Estimates, from a fitted model

# ML-estimated out-of-plane lattice constant [nm]; ML-estimated bulk modulus B [GPa]; ML-estimated thermal conductivity [W/(m K)]
NdNiAsO (#129) | 0.83, 102, 3.3
intermetallic Pd2Ni6Au (#189) | 0.53, 181, 78
NdSb1.88Te0.12 (#129) | 0.79, 61, 6.5
Mg3H3AuO3F3 (#176) | 0.76, 71, 2.4
K3Ce2C4O12F (#194) | 1.14, 60, 1.7
Na2Ge17Se18 (#157) | 1.09, 30.4, 0.8
Sr3Ni1.8Fe0.2O7 (strontium nickel iron oxide) (#139) | 1.60, 123, 2.1
intermetallic Li2CaCd2Sn2 (#166) | 2.08, 41.5, 3.3
Hf3SiTe4 (#160) | 1.44, 64, 3.5
intermetallic Y3Hg8Sn4 (#186) | 0.70, 61, 13
Rb1.97K0.03Na4Co2O5 (P42/mnm) | 0.76, 48.3, 1.5
DyFe3(AuO3)4 (#155) | 1.23, 155, 3.9
YS2 (P4/nmm) | 0.78, 86, 3.3
ZrCrB4 (zirconium chromium boride) (#191) | 0.410, 232, 49
NdMgCuP2 (neodymium magnesium copper phosphide) (#164) | 0.73, 73, 2.8